Estimates for ideal, clean interfaces

Rh (001) in contact with N-terminated Ti3AlN (001); surrogate r²SCAN+rVV10 (remark: this method has passed no lab check, and failed one on pairs that react); ideal work of separation (W_sep) 4.73 J/m^2
Ta (110) grown on cubic GaN (110); surrogate r²SCAN+rVV10 (remark: this method failed a lab check: work of separation); separation work 3.87 J/m^2
Fm-3m Co2FeAl(111) on P21/m PbTi3O7(001); surrogate r²SCAN+rVV10 (remark: this method failed a lab check: work of separation); separation work 2.25 J/m^2
CoAl(110) on LiCl(001) (rock salt structure); surrogate r²SCAN+rVV10 (remark: this method failed a lab check: a work of adhesion's change between two substrates); ideal work of separation (W_sep) 0.29 J/m^2
tetragonal YSi2 (103) grown on HfIr3 (100); surrogate r²SCAN+rVV10; separation work 5.95 J/m^2
PbS (110) grown on KAuO2 (001); surrogate r²SCAN+rVV10; separation work 0.28 J/m^2
Ir(111) on NbN(110) (rock salt structure); surrogate r²SCAN+rVV10 (remark: this method has passed no lab check, and failed one on pairs that react); ideal work of separation (W_sep) 4.1 J/m^2
Ir2P (110) grown on YSi (010); surrogate r²SCAN+rVV10; separation work 3.47 J/m^2
V(110) on LaInO3(010) (orthorhombic perovskite structure); surrogate r²SCAN+rVV10 (remark: this method failed a lab check: a work of adhesion's change between two substrates); ideal work of separation (W_sep) 3.91 J/m^2
TiN(001) on MoC(10−10) (tungsten carbide structure); surrogate r²SCAN+rVV10 (remark: this method has passed no lab check, and failed one on pairs that react); ideal work of separation (W_sep) 2.3 J/m^2
I4/mcm Zr2Ni(101) on P-3m1 Ag2F(10-10); surrogate r²SCAN+rVV10; separation work 3.47 J/m^2
V3S (110) grown on TaP (101); surrogate r²SCAN+rVV10; separation work 3.13 J/m^2
R-3m Ti5Al2C3(0001) on I4/m Ga2Te5(100); surrogate r²SCAN+rVV10 (remark: this method failed a lab check: work of separation); separation work 2.83 J/m^2
Pd5B2 (100) grown on NiSi (001); surrogate r²SCAN+rVV10; separation work 3.71 J/m^2
Sr (001) in contact with ZrC (110); surrogate r²SCAN+rVV10 (remark: this method has passed no lab check, and failed one on pairs that react); ideal work of separation (W_sep) 2.16 J/m^2
Pd (111) grown on BiInO3 (010); surrogate r²SCAN+rVV10 (remark: this method failed a lab check: work of separation); separation work 1.69 J/m^2
Cu3Au (100) grown on Y2C (10-14); surrogate r²SCAN+rVV10; separation work 2.64 J/m^2
Mo3B2 (100) grown on Nb3S4 (10-10); surrogate r²SCAN+rVV10; separation work 2.29 J/m^2
ScTe (10-13) grown on PdTe2 (0001); surrogate r²SCAN+rVV10; separation work 1.71 J/m^2
Au (110) grown on SnS (100); surrogate r²SCAN+rVV10 (remark: this method failed a lab check: work of separation); separation work 1.09 J/m^2
Na (100) grown on Ca4Bi2O (001); surrogate r²SCAN+rVV10 (remark: this method failed a lab check: work of separation); separation work 0.37 J/m^2
Ca3VN3 (100) grown on Ca4Sb2O (001); surrogate r²SCAN+rVV10; separation work 0.87 J/m^2
R-3m Bi(01-12) on P42/mnm RuO2(100); surrogate r²SCAN+rVV10; separation work 0.89 J/m^2
P21/m Ta2Se3(10-1) on P-62m Pt2Ge(10-10); surrogate r²SCAN+rVV10; separation work 1.03 J/m^2